Machine-learning estimates, not calculations

* Fm-3m Ag(110) on P21/c Ba2TiO4(001): surrogate r²SCAN+rVV10 (remark: this method failed a lab check: work of separation) interface separation energy 0.67 J/m²